These notes report only estimates from a machine-learned model of what the named methods would give, not calculations or measurements. Some random noise has been added.

Modelling In at a site normally held by Si in the interfacial region of Co/SiGe (110) (remark: an idealized interface) with estimated r2SCAN meta-GGA, one finds that the interfacial dopant segregation energy is -0.42 eV.
For a system consisting of a manganese–niobium defect pair (MnSi–NbGe) in zinc-blende Si0.5Ge0.5 (F-43m, cubic, chemically ordered alloy), the estimated HSE06 hybrid DFT binding energy (positive if they attract) (between neutral defects) is 3.1 eV.
The short answer is that the estimated r2SCAN meta-GGA interface segregation energy for Cl at an interstitial site at the junction of Zr3Si2 and Ge (110) (remark: an idealized interface) is -2.8 eV.
When the Zn (0001)-on-β-gallia-type Ga2O3 (100) interface carrying C at 0.44 monolayer coverage (remark: not checked against measurements) is treated with estimated r2SCAN meta-GGA, the interfacial work of separation is about 0.5 J m-2.
Estimated binding energy (neutral defects, > 0 is attractive) for a pair made of a S atom occupying an O lattice site and the vanadium interstitial in anatase titanium dioxide (I4_1/amd) (estimated HSE06 hybrid DFT): 0.62 eV.
Density functional theory with estimated HSE06 hybrid DFT puts the pair binding energy for an adsorbed Hf atom and the Li-on-Mo substitution in adjacent positions in the monolayer MoSe2 lattice (remark: all defects neutral) at 5.1 eV.
At the estimated HSE06 hybrid DFT level, the stepwise interstitial binding energy for one Fe atom in an interstitial position bound to a cluster of two Al substituted next to a vacancy in diamond cubic silicon (Fd-3m) (remark: all defects neutral) is about 2.60 eV.
With estimated HSE06 hybrid DFT, the binding energy Eb (energy released on pairing) for neutral pair from neutral constituents for Nb in an interstitial position next to a P dopant on an O site (Nb(i)–P(O)) in B4 zinc oxide is 2.8 eV.
Using estimated HSE06 hybrid DFT, we find that the defect binding energy (pair and separate parts all uncharged, positive means bound) for a single Pd adatom and an added Mn atom on top of the layer side by side in monolayer MoS2 is about 2.1 eV.
Checked the estimated HSE06 hybrid DFT pairing energy (energy released on pairing) for neutral defects for Ni on Si's site next to interstitial Ni in Si2N2O (Cmc21) and got 5.61 eV.
If estimated HSE06 hybrid DFT is used for one H atom in an interstitial position held at a vacancy with three Zn on neighbouring lattice sites in diamond cubic Si, the resulting capture energy (drop in energy on adding one neutral interstitial to the neutral cluster) is 2.46 eV.
Estimated r2SCAN meta-GGA segregation energy (negative when the best interface site is more stable than a site inside the semiconductor) for one Hf atom in an interstitial position at the interface between YPt3 and Ge (111) (remark: an idealized interface): about -3.63 eV.
This section concerns Hf0.9Si0.1O1.45N0.36 on SiGe (100) with substitutional Sn on the Si site at the interface (remark: an idealized interface; a learned potential made the glass), whose best-site segregation energy in estimated r2SCAN meta-GGA is about 0.0 eV.
System: Ru at an interstitial site where TaCr2 (relaxed from COD 1527318) meets Ge (100) (remark: an idealized interface); functional: estimated r2SCAN meta-GGA; segregation energy per atom (most stable interface position minus a position inside the semiconductor): -2.8 eV.
With exchange and correlation described by estimated HSE06 hybrid DFT, the binding energy of the added interstitial for interstitial Ru trapped by a cluster of one Se substituted next to a vacancy in diamond-cubic Ge (remark: all defects neutral) is 3.5 eV.
Evaluating the relaxed work of separation (cost per unit area of detaching the film, with the impurity on the more favourable face) for an overlayer of Au (001) on Sc2O3 (110) with Cl at a coverage of 0.94 ML at the buried interface (remark: not checked against measurements) with estimated r2SCAN meta-GGA gives 0.55 J m-2.
For reference, the estimated HSE06 hybrid DFT Eb (neutral defects, positive = bound) for a vacancy–Zr defect pair (v_{Sc}–Zr_{Sc}) in cubic O3Sc2 is about 4.1 eV.
